Estimated by a model fitted to DFT

ZnTe (space group F-43m), W on Zn's site next to interstitial Be / surrogate HSE06 hybrid DFT (remark: shallow levels aren't counted) / charge-state transition level (+1/0) referenced to the VBM 1.37 eV
rhombohedral lanthanum aluminate, In substitutional on La neighboring the O self-interstitial (In_La–O_i) / surrogate HSE06 hybrid DFT (remark: shallow levels aren't counted) / charge-state transition level (+2/+1) under the CBM 4.82 eV
diamond cubic silicon, substitutional N neighboring substitutional O (N_Si–O_Si) / ML-estimated HSE06 hybrid DFT (remark: shallow levels aren't counted) / charge-state transition level (+1/0) referenced to the VBM 0.93 eV
ZB gallium arsenide, Mg substitutional on Ga neighboring an Y substitutional on Ga (Mg_Ga–Y_Ga) / ML-HSE06 hybrid DFT / Eb (> 0 is attractive) for n-type limit, EF = Ec -0.01 eV